Estimates for ideal, clean interfaces

## monoclinic Nb₆C₅(110)/hexagonal C(0001) interface
ML-predicted r2SCAN+rVV10 results
separation work: 1 J m-2

## tetragonal ZrSiS(001)/fcc Cu(111) interface
ML-predicted r2SCAN+rVV10 results
separation work: 1.3 J m-2

## monoclinic TaSb₂(20-1)/orthorhombic YGe(111) interface
ML-predicted r2SCAN+rVV10 results
separation work: 1.5 J m-2

## I4/mmm TiH2(101) on Fm-3m LaH2(111)
ML-predicted r2SCAN+rVV10 results
separation work: 1.2 J m-2

## Pm-3m Sc3InN(110) on P-3m1 SrMg2N2(0001)
ML-predicted r2SCAN+rVV10 results
remark: this method failed a lab check: work of separation
separation work: 1.5 J m-2

## TaN(11-20) (P-62m)/cubic KCl(100) interface
ML-predicted r2SCAN+rVV10 results
remark: this method failed a lab check: work of separation
separation work: 0.3 J m-2

## cubic ScSb(100)/marcasite-type OsSb₂(110) interface
ML-predicted r2SCAN+rVV10 results
remark: this method failed a lab check: work of separation
separation work: 0.8 J m-2

## Al(001)/CdF₂(111) (fluorite type)
ML-predicted r2SCAN+rVV10 results
remark: this method failed a lab check: a work of adhesion's change between two substrates
ideal work of separation (W_sep): 1 J m-2

## orthorhombic LaYO₃(100)/rhombohedral ScBO₃(10-11) interface
ML-predicted r2SCAN+rVV10 results
separation work: 1.2 J m-2

## orthorhombic Cu₂GeTe₃(121)/D8m W₅Si₃(110) interface
ML-predicted r2SCAN+rVV10 results
separation work: 2.4 J m-2

## orthorhombic Pt₂Ge₃(100)/monoclinic Ni₃Sn₄(001) interface
ML-predicted r2SCAN+rVV10 results
separation work: 2.7 J m-2

## Fm-3m Rh(100) on R-3m Ba3As2O8(01-12)
ML-predicted r2SCAN+rVV10 results
remark: this method failed a lab check: work of separation
separation work: 1 J m-2

## β-Co(111)/B2 YbIn(110) interface
ML-predicted r2SCAN+rVV10 results
separation work: 2.7 J m-2

## tetragonal CoPt(001)/tetragonal Ga₂AsP(100) [zincblende (110)] interface
ML-predicted r2SCAN+rVV10 results
remark: this method failed a lab check: work of separation
separation work: 3.2 J m-2

## Au(111)/Pb-terminated PbTiO₃(100) (tetragonal perovskite type)
ML-predicted r2SCAN+rVV10 results
remark: this method failed a lab check: a work of adhesion's change between two substrates
ideal work of separation (W_sep): 0.7 J m-2

## cuprite Cu₂O(110)/layered hexagonal MgMoN₂(10-12) interface
ML-predicted r2SCAN+rVV10 results
separation work: 1.6 J m-2